These calculated values have been blurred a little, so none is exact

monoclinic HfO2 (P21/c), Al on Hf's site next to Sr on Hf's site by approximate HSE => E_bind (energy released on pairing) for E_F = E_v + E_g/2 0.15 eV